Ga0.9375Al0.0625N–In0.125Al0.375Ga0.5N heterointerface, pseudomorphic on In0.1875Al0.8125N(0001) by ML-HSE06+SOC (remark: this method failed a lab check) → conduction band offset Ec(In0.125Al0.375Ga0.5N) − Ec(Al0.0625Ga0.9375N) -0.01 eV
Ca2TaN3 in Cmc21 by ML-r2SCAN → hole effective mass mp* 2.49 m_0
Si0.8Hf0.14Zr0.06O2 glass by ML-r²SCAN with HSE06's shift (remark: a learned potential made the glass; this method failed a lab check) → predicted optical band gap Eg from the Tauc plot 6.16 eV
La2Ni in C2/m by ML-r2SCAN → ωp 2.90 eV
Ba3SrI8O24 in Amm2 by ML-r²SCAN+rVV10 → predicted band gap 3.62 eV
SmSF (001) (P4/nmm) grown on CuI (110) (F-43m) by ML-r²SCAN+rVV10 with HSE06 band edges (remark: 4f levels left out) → valence band offset Ev(SmSF) − Ev(CuI) -1.64 eV
TiTc (110) (Pm-3m) deposited on BaMg2As2 (0001) (P-3m1) by ML-r²SCAN+rVV10 with HSE06 band edges (remark: this method failed a lab check) → φBn 0.19 eV
Zn2SnSiSb4 in I-4 by ML-r2SCAN → bulk modulus 51.5 GPa
AuCuAg in P3m1 by ML-r2SCAN → bulk modulus 132 GPa
Zr2N2Se in P63/mmc, Nb_Zr, growth conditions most conducive to defect formation by ML-r²SCAN with HSE06 band edges (remark: further charges may be stable) → formation energy for EF in the middle of the band gap 0.11 eV
K2Cu2TeS in Pmmn, (001)-oriented surface by ML-r2SCAN → VBM depth below vacuum 3.38 eV
CsTi2F7 in P2/m by ML-r²SCAN+U and HSE06 → ion-clamped dielectric constant 2.35
Fe2Rh3Ga in P4/mmm by ML-r2SCAN → modulus of rigidity (G) 89 GPa
LiCr2FeGe3O11 in C2/m by ML-r²SCAN+U → enthalpy of formation -2.04 eV per atom
Cs3KMg2Cl8 in P-3m1, (0001)-oriented surface by ML-r²SCAN+rVV10 → VBM depth below vacuum 6.61 eV
Ti2CCl2/1L-SnS2 junction by ML-r²SCAN+rVV10 → Wad (unrelaxed) 0.23 J/m2
TlBiTiSnO6 in R3m by ML-r2SCAN → enthalpy of formation -1.93 eV per atom
Bi2TiSe5 in Cmc21 by ML-r2SCAN → ion-clamped dielectric constant (r²SCAN) 13.4
CuAu (101)/layered boron nitride-structured BN (0001) by ML-r²SCAN+rVV10 with HSE06 band edges → φBn 3.53 eV
Er12Ti4Zn3Si2Ni6Ge18 in P4mm by ML-r2SCAN → resistivity ρ at 300 K 52 micro-ohm cm
NaBaAgSiO4 in P-421m, (100)-oriented surface by ML-r²SCAN+rVV10 → γ_surf 0.94 J/m2
InAsSe3 in C2/m by ML-r2SCAN → ε(0) 18.0
MoFeSi in P4/mmm, (201) surface by an ML model of the study of adsorption in HSE06+D4 (starting from r²SCAN's structures) → sulfur adsorption energy E_ads at the HSE06-D4 level -2.48 eV
Pnma Co2Si(001) on P-4m2 HgCdTe2(100) [zincblende (110)] by ML-r²SCAN+rVV10 with HSE06 band edges (remark: this method failed a lab check) → φBn -0.43 eV